Estimated by a model fitted to DFT

Crystal, Method, Remark, Work of separation [J/m²]
tin selenide (100) (Pnma)/RbSmS2 (0001) interface, ML-predicted r2SCAN+rVV10, -, 0.22
zirconia (210) (polar orthorhombic hafnia type) with a zirconium (0001) overlayer, ML-predicted r2SCAN+rVV10, this method failed a lab check: a work of adhesion's change between two substrates, 2.17
MnIr (112)/platinum manganese (001) interface, ML-predicted r2SCAN+rVV10, -, 4.02
aluminum (100)/platinum silicide (101) interface, ML-predicted r2SCAN+rVV10, -, 2.58
SrMg (110)/calcium magnesium nitride (10-11) interface, ML-predicted r2SCAN+rVV10, this method failed a lab check: work of separation, 0.79
lithium chloride (100)/Sr3GeO (010) interface, ML-predicted r2SCAN+rVV10, -, 0.69
P6/mmm YGa2(0001) on P63/mcm Y5Ge3(0001), ML-predicted r2SCAN+rVV10, -, 2.21
K(110) on HfN(110) (rock salt structure), ML-predicted r2SCAN+rVV10, "this method has passed no lab check, and failed one on pairs that react", 1.26
Fm-3m Co2FeSi(111) on P63/m Nb3Se4(11-20), ML-predicted r2SCAN+rVV10, -, 2.01
ditungsten carbide (111)/Ta4N5 (001) interface, ML-predicted r2SCAN+rVV10, -, 3.92
cobalt monoboride (210)/NbPd3 (001) interface, ML-predicted r2SCAN+rVV10, -, 4.79
gadolinium vanadate (110)/aluminum nitride (10-10) interface, ML-predicted r2SCAN+rVV10, -, 1.3
NbRh3 (111)/calcium (110) interface, ML-predicted r2SCAN+rVV10, -, 2.64
copper germanide (100)/PrMg (100) interface, ML-predicted r2SCAN+rVV10, -, 2.21
YCuS2 (101)/xenon (111) interface, ML-predicted r2SCAN+rVV10, -, 0.22
Pnma PtGe(101) on Pnma BaCu2Se2(100), ML-predicted r2SCAN+rVV10, this method failed a lab check: work of separation, 1.61
molybdenum monocarbide (10-10)/CuBSe2 (110) interface, ML-predicted r2SCAN+rVV10, this method failed a lab check: work of separation, 1.49
nickel disilicide (111)/niobium arsenide (101) interface, ML-predicted r2SCAN+rVV10, -, 2.41
6H SiC(0001)B on P63mc GaN(0001)A, ML-predicted r2SCAN+rVV10, -, 6.28
LiPd (10-10)/tetrapalladium sulfide (110) interface, ML-predicted r2SCAN+rVV10, -, 3.01
P6/mmm LaGa2(0001) on R-3m PtCoO2(0001), ML-predicted r2SCAN+rVV10, -, 5.08
P63/mmc Os(0001) on Pm-3m Pd3Sn(111), ML-predicted r2SCAN+rVV10, -, 3.93
silver (110)/Ta3AlC2 (0001) interface, ML-predicted r2SCAN+rVV10, -, 2.98
SrCaSi (001)/SrMg2Sb2 (0001) interface, ML-predicted r2SCAN+rVV10, -, 1.29